FeBe3Zn4Sn8Sb16 (space group I-4) | ML-r2SCAN+rVV10 | μ0M 0.001 T
Li8Ga16CuAu3 (space group P4/mmm) | ML-DFT (r2SCAN) | absorption cross section per unit volume of a small sphere in water from 400 to 700 nm 9.8 μm²/μm³
NaTiS2 (space group R-3m) | ML-DFT (r2SCAN) | L* value 52.5
CoCu (space group P3m1) | ML-DFT (r2SCAN) | degree of spin polarization of the current 59 %
Zn10Fe3Co10Pd2 (space group C2) | ML-DFT (r2SCAN) | Young's modulus of elasticity 156 GPa
Mn5Fe5Co18Si12 (space group P4/mmm) | ML-DFT (r2SCAN) | energy of the lowest-lying plasmon 21.4 eV
Ba2Zn2O2TeSe (space group P3m1) | ML-DFT (r2SCAN) | maximum TSM electromechanical coupling k² 2.8 %
Mn4Pd9Al3 (space group Pm-3m) | ML-DFT (r2SCAN) | Re εr at 633 nm wavelength -4.3
Sr5Pt2Au2 (space group Cmce) | ML-DFT (r2SCAN) | figure of merit ρλ along the optimal transport axis 32.9 ×10⁻¹⁶ Ω m²
Fe2NiSi2 (space group C2/m) | ML-DFT (r2SCAN) | absorption cross section per unit volume of a small sphere in water from 400 to 700 nm 14.6 μm²/μm³
LuWO4Cl (space group P-1) | ML-DFT (r2SCAN) | Pugh's ratio B/G 2.50
Al2GaSn6Pd6Ru15 (space group P4/mbm) | ML-DFT (r2SCAN) | imaginary part of the dielectric constant due to interband transitions at 1 eV 40.5